Compound  Symmetry  Theory  Result
NiSb2O6  P4_2/mnm  ML-HSE06, on the structure from r2SCAN+U  electronic permittivity 4.1
Pb2V3O9  Cc  ML-HSE06, on the structure from r2SCAN+U  electronic permittivity 4.8
Ba7Ag(BO3)6  P-1  ML-HSE  electronic permittivity 4.1
Rb2GeF6  Cc  ML-HSE  electronic permittivity 2.0
BaZn2(BO3)2  P2_12_12_1  ML-r²SCAN  electronic permittivity 3.0
Dy4Te3O4  C2/m  ML-r2SCAN and r2SCAN+rVV10  electronic permittivity 8
CaZn2F6  Pnma  ML-r²SCAN  electronic permittivity by r2SCAN 2.3
Ba3LuB9O18  P6_3/m  ML-r²SCAN  electronic permittivity by r2SCAN 2.8